Surrogate-model predictions

Q: What does ML-predicted r2SCAN+rVV10 give for the BaPd(010)/Ni2B(110) interface?
A: The interface separation energy is 1.73 J m-2.

Task: estimate the ML-predicted r2SCAN+rVV10 result for the TiW(100) [bcc (100)]/CuInO2(01-12) interface (remark: this method failed a lab check: work of separation).
Answer: interface separation energy 2.86 J m-2

Q: What does ML-predicted r2SCAN+rVV10 give for the rhombohedral Al2O3(0001)/Y6WO12(10-11) interface?
A: The interface separation energy is 2.27 J m-2.

Task: estimate the ML-predicted r2SCAN+rVV10 result for P63/mmc Co(10-11) on Fm-3m Pd(100).
Answer: interface separation energy 3.78 J m-2

Task: estimate the ML-predicted r2SCAN+rVV10 result for the HgCdTe2(001) [zincblende (100)]/Y6WO12(01-12) interface.
Answer: interface separation energy 0.59 J m-2

Task: estimate the ML-predicted r2SCAN+rVV10 result for the W5Si3(101)–Li(110) interface (remark: this method has passed no lab check, and failed one on pairs that react).
Answer: work of interfacial separation per unit area 2.31 J m-2

Task: estimate the ML-predicted r2SCAN+rVV10 result for the AuI(001)/Sr3As4(110) interface.
Answer: interface separation energy 0.35 J m-2

Task: estimate the ML-predicted r2SCAN+rVV10 result for the ZrW2(111)/YCo5(11-21) interface.
Answer: interface separation energy 4.8 J m-2

Q: What does ML-predicted r2SCAN+rVV10 give for the Gd2Ti2O7(110)/Cs2TeCl6(110) interface?
A: The interface separation energy is 0.48 J m-2.

Q: What does ML-predicted r2SCAN+rVV10 give for the Ti5Se4(110)/LiOH(001) interface (remark: this method failed a lab check: work of separation)?
A: The interface separation energy is 0.52 J m-2.

Task: estimate the ML-predicted r2SCAN+rVV10 result for the Hf3Al3C5(0001)/Co2MnSi(111) interface.
Answer: interface separation energy 3.51 J m-2

Q: What does ML-predicted r2SCAN+rVV10 give for the Na(110)/Ni3Sn4(001) interface?
A: The interface separation energy is 1.14 J m-2.

Task: estimate the ML-predicted r2SCAN+rVV10 result for Fm-3m Co2FeGa(100) on Fm-3m PbF2(110) (remark: this method failed a lab check: work of separation).
Answer: interface separation energy 0.96 J m-2

Task: estimate the ML-predicted r2SCAN+rVV10 result for the Sr2Ge(001)/monoclinic BiVO4(110) interface.
Answer: interface separation energy 1.56 J m-2

Task: estimate the ML-predicted r2SCAN+rVV10 result for the ZrN(100)/CaWO4(001) interface (remark: this method failed a lab check: work of separation).
Answer: interface separation energy 1.31 J m-2

Q: What does ML-predicted r2SCAN+rVV10 give for the Cu(110)/TbVO4(100) interface (remark: this method failed a lab check: work of separation)?
A: The interface separation energy is 1.1 J m-2.